Surrogate-model predictions

When Fm-3m Ca(110) on P-3m1 CaMg2Sb2(0001) is calculated with ML-r2SCAN+rVV10 (remark: this method failed a lab check: work of separation), the work per unit area to separate the interface into two free surfaces is 1.06 J m-2.
When the bcc molybdenum (110)/ZrSi2-type hafnium digermanide (010) interface is calculated with ML-r2SCAN+rVV10, the work per unit area to separate the interface into two free surfaces is 4.03 J m-2.
We ran ML-r2SCAN+rVV10 on the cubic ScPt3 (111)/hexagonal aluminum nitride (11-20) interface (remark: this method failed a lab check: work of separation) and found that its work per unit area to separate the interface into two free surfaces is 2.45 J m-2.
We ran ML-r2SCAN+rVV10 on the orthorhombic yttrium orthoaluminate (001)/cubic indium arsenide (110) interface and found that its work per unit area to separate the interface into two free surfaces is 0.89 J m-2.
When the orthorhombic FeAl3Si2 (001)/fcc silver (110) interface is calculated with ML-r2SCAN+rVV10, the work per unit area to separate the interface into two free surfaces is 2.48 J m-2.
We ran ML-r2SCAN+rVV10 on the hexagonal holmium (10-11)/cubic Mo3Ga (111) interface and found that its work per unit area to separate the interface into two free surfaces is 3.79 J m-2.
When R-3m PdCoO2(0001) on Pm-3m ScAl3(100) is calculated with ML-r2SCAN+rVV10, the work per unit area to separate the interface into two free surfaces is 5.5 J m-2.
When cerium (001) bonded to O-terminated PdCoO2 (0001) is calculated with ML-r2SCAN+rVV10 (remark: this method has passed no lab check, and failed one on pairs that react), the reversible work per unit area to separate the interface into two free surfaces is 5.43 J m-2.
When the tetragonal copper indium sulfide (101)/monoclinic lanthanum vanadate (011) interface is calculated with ML-r2SCAN+rVV10, the work per unit area to separate the interface into two free surfaces is 0.64 J m-2.
When Fm-3m NiSi2(111) on P4/mmm MnIr(112) is calculated with ML-r2SCAN+rVV10, the work per unit area to separate the interface into two free surfaces is 3.64 J m-2.
When Al(001) on W5Si3(101) (W5Si3 structure) is calculated with ML-r2SCAN+rVV10 (remark: this method has passed no lab check, and failed one on pairs that react), the reversible work per unit area to separate the interface into two free surfaces is 3.24 J m-2.
We ran ML-r2SCAN+rVV10 on the trigonal AgScSe2 (10-12)/rhombohedral LaCuO2 (01-12) interface and found that its work per unit area to separate the interface into two free surfaces is 0.95 J m-2.
We ran ML-r2SCAN+rVV10 on the cubic scandium trialuminide (100)/trigonal IrGe4 (10-10) interface and found that its work per unit area to separate the interface into two free surfaces is 2.28 J m-2.
When the bcc lithium (100)/hexagonal dysprosium (10-10) interface is calculated with ML-r2SCAN+rVV10, the work per unit area to separate the interface into two free surfaces is 1.3 J m-2.
We ran ML-r2SCAN+rVV10 on the silica (001) (I-42d)/orthorhombic Ba2ZnSb2 (010) interface and found that its work per unit area to separate the interface into two free surfaces is 1.98 J m-2.
We ran ML-r2SCAN+rVV10 on the hexagonal titanium diboride (0001)/AlB2-type ytterbium disilicide (10-11) interface and found that its work per unit area to separate the interface into two free surfaces is 3.78 J m-2.
We ran ML-r2SCAN+rVV10 on P-31m BaSb2O6(11-20) on Pnma Sn2S3(001) and found that its work per unit area to separate the interface into two free surfaces is 0.36 J m-2.
We ran ML-r2SCAN+rVV10 on the hexagonal tungsten carbide (10-10)/tetragonal Ba2Nb5O9 (001) interface and found that its work per unit area to separate the interface into two free surfaces is 2.79 J m-2.
We ran ML-r2SCAN+rVV10 on the fcc silver (100)/rutile ruthenium dioxide (100) interface and found that its work per unit area to separate the interface into two free surfaces is 1.29 J m-2.
When the δ-NbN (100)/cubic Sc3InN (100) interface is calculated with ML-r2SCAN+rVV10, the work per unit area to separate the interface into two free surfaces is 3.98 J m-2.
We ran ML-r2SCAN+rVV10 on P21/m ZrS3(001) on I-43m Li3NbO4(110) and found that its work per unit area to separate the interface into two free surfaces is 0.25 J m-2.
We ran ML-r2SCAN+rVV10 on the α-MoB (001)/rhombohedral strontium nitride iodide (10-14) interface (remark: this method failed a lab check: work of separation) and found that its work per unit area to separate the interface into two free surfaces is 1.19 J m-2.
When the fluorite-type praseodymium dihydride (110)/cubic YPt3 (110) interface is calculated with ML-r2SCAN+rVV10, the work per unit area to separate the interface into two free surfaces is 3.53 J m-2.
We ran ML-r2SCAN+rVV10 on the cubic LaRh2 (100)/rhombohedral Zr3O (10-11) interface and found that its work per unit area to separate the interface into two free surfaces is 4 J m-2.
When R-3 ZnPdF6(01-12) on P-31m BaSb2O6(10-11) is calculated with ML-r2SCAN+rVV10, the work per unit area to separate the interface into two free surfaces is 0.58 J m-2.
When P63/mmc Ta2AlC(0001) on Pna21 MgGeN2(010) is calculated with ML-r2SCAN+rVV10 (remark: this method failed a lab check: work of separation), the work per unit area to separate the interface into two free surfaces is 3.37 J m-2.
When the C15 ZrW2 (111)/kagome CoSn (0001) interface is calculated with ML-r2SCAN+rVV10, the work per unit area to separate the interface into two free surfaces is 5.13 J m-2.
When the orthorhombic dicobalt silicide (100)/tetragonal lithium hydroxide (001) interface is calculated with ML-r2SCAN+rVV10 (remark: this method failed a lab check: work of separation), the work per unit area to separate the interface into two free surfaces is 0.9 J m-2.
We ran ML-r2SCAN+rVV10 on the tetragonal Ti5Si4 (001)/monoclinic magnesium tungstate (010) interface (remark: this method failed a lab check: work of separation) and found that its work per unit area to separate the interface into two free surfaces is 1.67 J m-2.
When the cubic ScPd3 (110)/cubic scandium trialuminide (100) interface is calculated with ML-r2SCAN+rVV10, the work per unit area to separate the interface into two free surfaces is 4.33 J m-2.
We ran ML-r2SCAN+rVV10 on the hcp lutetium (10-10)/tetragonal HfSiS (001) interface and found that its work per unit area to separate the interface into two free surfaces is 1.92 J m-2.
When P6222 NbGe2(0001) on P-3m1 Ba5Nb4O15(0001) is calculated with ML-r2SCAN+rVV10 (remark: this method failed a lab check: work of separation), the work per unit area to separate the interface into two free surfaces is 0.82 J m-2.